Neural-network predictions for known or invented materials (not first-principles results).

Calculations on C8H10ClN3O2 (P-1, No. 2) with ML-r2SCAN+rVV10 yield a cohesive energy of 4.7 eV/atom.
With ML-r²SCAN, we obtain for BaScCu6Ge3 (Cmmm, No. 65) a cohesive energy of 4.0 eV/atom.
Calculations on Sc2Fe2GaAs (Pmma, No. 51) with ML-r²SCAN yield a cohesive energy of 4.5 eV/atom.
With ML-r²SCAN, we obtain for TlAgMg2Te4 (Cm) a cohesive energy of 2.8 eV/atom.
Calculations on SrZnIn21Co7 (Pnma, No. 62) with ML-r²SCAN yield a cohesive energy of 2.9 eV/atom.
With ML-r2SCAN+rVV10, we obtain for Ni3AuPd3 (R-3m) a cohesive energy of 4.5 eV/atom.
With ML-r²SCAN, we obtain for Hg3Mn2PaS6 (C2/m, No. 12) a cohesive energy of 3.6 eV/atom.
Calculations on SiCa2Pd (P4/mmm, No. 123) with ML-r²SCAN yield a cohesive energy of 3.8 eV/atom.
Calculations on Pt3Zr2Ag (P4/mmm, No. 123) with ML-r²SCAN yield a cohesive energy of 6.1 eV/atom.
Calculations on Ge11Sb18As3 (P1) with ML-r²SCAN yield a cohesive energy of 3.0 eV/atom.
Calculations on Mg2CdBP3 (P63/mmc, No. 194) with ML-r²SCAN yield a cohesive energy of 3.4 eV/atom.
Calculations on LaTiAg10 (I4/mmm) with ML-r²SCAN yield a cohesive energy of 3.2 eV/atom.
Calculations on Ca3PdSc3Ge2 (P-62m, No. 189) with ML-r2SCAN+rVV10 yield a cohesive energy of 4.2 eV/atom.
Calculations on LiZn6AlO8 (Pmn21, No. 31) with ML-r2SCAN+rVV10 yield a cohesive energy of 4.4 eV/atom.
With ML-r²SCAN, we obtain for RhSn4 (P3121, No. 152) a cohesive energy of 3.9 eV/atom.
Calculations on C10H10O3 (P-1, No. 2) with ML-r2SCAN+rVV10 yield a cohesive energy of 5.0 eV/atom.
With ML-r²SCAN, we obtain for Y4Co2Sn5 (C2/m, No. 12) a cohesive energy of 4.4 eV/atom.
Calculations on Na3SiV2Te6 (C2/m) with ML-r2SCAN+rVV10 yield a cohesive energy of 3.4 eV/atom.
Calculations on Sr2LaZnSb3 (P-42m, No. 111) with ML-r2SCAN+rVV10 yield a cohesive energy of 3.7 eV/atom.
Calculations on NiTe5Mo3Ru (P1, No. 1) with ML-r²SCAN yield a cohesive energy of 4.2 eV/atom.
Calculations on RbSc (P-43n, No. 218) with ML-r2SCAN+rVV10 yield a cohesive energy of 2.3 eV/atom.
Calculations on SrCuGa2Si (Imm2, No. 44) with ML-r²SCAN yield a cohesive energy of 3.6 eV/atom.
Calculations on ScMn2Se2 (I4/mmm, No. 139) with ML-r²SCAN yield a cohesive energy of 4.0 eV/atom.
Calculations on La3Zr4Ta8Ge6 (P4/mmm, No. 123) with ML-r²SCAN yield a cohesive energy of 6.3 eV/atom.
With ML-r²SCAN, we obtain for ScGa4Co8Ge4 (Immm, No. 71) a cohesive energy of 4.3 eV/atom.
With ML-r²SCAN, we obtain for YCr3SiNi (P2/c, No. 13) a cohesive energy of 4.2 eV/atom.
With ML-r²SCAN, we obtain for TaCr3Al2C2 (P3m1, No. 156) a cohesive energy of 5.3 eV/atom.
With ML-r²SCAN, we obtain for YTiIr (P-62m) a cohesive energy of 6.1 eV/atom.
Calculations on HgGaPSe (R3m, No. 160) with ML-r2SCAN+rVV10 yield a cohesive energy of 2.9 eV/atom.
With ML-r²SCAN, we obtain for Mo2Pd3Si (P63/mmc, No. 194) a cohesive energy of 5.0 eV/atom.
With ML-r2SCAN+rVV10, we obtain for FrLuPo2 (R-3m, No. 166) a cohesive energy of 3.7 eV/atom.
Calculations on Pd3Au3Ga2 (P-62m) with ML-r²SCAN yield a cohesive energy of 3.9 eV/atom.